Estimates only: a machine-learned model predicted what each named method would give, and no value below is a calculation or measurement. Some random noise has been added.

Question: For a Ni–Cu defect pair (Ni_Si–Cu_i) in zincblende SiGe (atomically ordered alloy), what is the binding energy (positive if they attract) (between neutral defects) in ML-hybrid DFT (HSE06)? Answer: about 1.72 eV.
For the Ca–Mn complex (Ca_Ge–Mn_Ge) in Ge, the pairing energy (neutral defects, positive = bound) expected from ML-hybrid DFT (HSE06) is about 1.6 eV.
Here the binding energy of the complex for neutral defects (> 0 is attractive) for boron at an interstitial site complexed with carbon substituting for silicon (B_i–C_Si) in zinc-blende GeSi (ordered alloy phase) is given by ML-hybrid DFT (HSE06) as 2.7 eV.
The total binding energy (neutral cluster relative to all its separate neutral parts, positive if bound) that ML-hybrid DFT (HSE06) assigns to a dopant-vacancy complex of composition As2In2V in diamond cubic elemental silicon (Fd-3m) is 6.7 eV.
The ML-hybrid DFT (HSE06) number for the trapping energy (energy released when the neutral cluster binds one more neutral interstitial) of one boron atom in an interstitial position held at the vacancy-dopant cluster C4V in germanium is 3.60 eV.
Using ML-hybrid DFT (HSE06), we find that the binding energy E_b (neutral pair from neutral constituents, isolated defects minus complex) for Re on Si's site next to Sb on Si's site in diamond cubic Si (Fd-3m) is about 1.1 eV.
For reference, the ML-hybrid DFT (HSE06) binding energy (positive if they attract) (between neutral defects) for interstitial Ni next to interstitial W in diamond cubic Si (Fd-3m) is 1.34 eV.
For the cluster binding energy (isolated neutral vacancy and dopants minus the neutral cluster) for the dopant-decorated vacancy GaMg3V in diamond cubic Si (Fd-3m), the ML-hybrid DFT (HSE06) value is 6.46 eV.
Evaluating the interstitial detachment energy (cost of moving the added interstitial far from the cluster, all species neutral) for copper at an interstitial site bound to a single SeV defect in diamond-cubic Ge with ML-hybrid DFT (HSE06) gives 3.66 eV.
For an interstitial hydrogen atom bound to the vacancy-centred Se3V cluster in germanium (Ge), ML-hybrid DFT (HSE06) gives the interstitial trapping energy (energy before capture minus energy after, neutral charge states throughout) as 2.1 eV.
In ML-hybrid DFT (HSE06), the pair binding energy for neutral pair from neutral constituents (positive means attraction) associated with Mo on Si's site next to Pd on Si's site in diamond cubic Si (Fd-3m) is about 0.8 eV.
The entry for a vacancy whose nearest neighbours include one S and two C in Ge records the ML-hybrid DFT (HSE06) total binding energy (fully separated minus clustered, neutral charge states throughout) as 2.74 eV.
With the ML-hybrid DFT (HSE06) functional, the trap binding energy (last interstitial only, all species neutral, positive if trapped) for interstitial sodium held at a dopant-vacancy complex of composition In3V in diamond cubic Si (Fd-3m) works out to 1.0 eV.
